Machine-learning estimates, not calculations

cubic Ir(111) on a B32 LiGa(100) substrate by ML-predicted r2SCAN+rVV10 → work of separation W_sep 3.4 J/m2
cubic ScSe(100) on a MAX-phase Zr2InN(0001) substrate by ML-predicted r2SCAN+rVV10 → work of separation W_sep 2.2 J/m2
Fm-3m Li3Sb(111) on Pnma SrCaSn(100) by ML-predicted r2SCAN+rVV10 → work of separation W_sep 0.9 J/m2
monoclinic PbTi3O7(100) on a cubic BaF2(111) substrate by ML-predicted r2SCAN+rVV10 → work of separation W_sep 0.5 J/m2